Machine-learning estimates, not calculations

According to ML-predicted r2SCAN, Cl_C bound to a nearest-neighbour C vacancy, q = +1 in 4H-SiC has a migration energy of 4 eV.
At the ML-r2SCAN level, Y migration by the interstitial mechanism in BeO (P63mc) (wurtzite, charge +1) shows a diffusion barrier of 1.68 eV.